Estimates, from a fitted model

Typical value at room temperature, ML-estimated thermal conductivity of NaO₁₂ScSe₂Si₃: 2.75 W m⁻¹ K⁻¹
Typical value at room temperature, ML-estimated energy gap of Rb2Sn0.99Ga0.03I5.97: 1.49 electron volts